Machine-learning estimates, not calculations

With estimated r2SCAN+rVV10, we obtain for the calcium titanate (001)–thallium(0001) interface (remark: this method failed a lab check: a work of adhesion's change between two substrates) a work of interfacial separation per unit area of 0.45 J/m2.
Calculations on Pnnm RuSb2(010) on P63mc InN(11-20) with estimated r2SCAN+rVV10 yield an interface separation energy of 1.29 J/m2.
With estimated r2SCAN+rVV10, we obtain for Fm-3m nickel(100) grown on P-3m1 magnesium bromide (0001) (remark: this method failed a lab check: work of separation) an interface separation energy of 0.38 J/m2.
With estimated r2SCAN+rVV10, we obtain for the nickel germanide (111)–lithium(110) interface (remark: this method has passed no lab check, and failed one on pairs that react) a work of interfacial separation per unit area of 2.01 J/m2.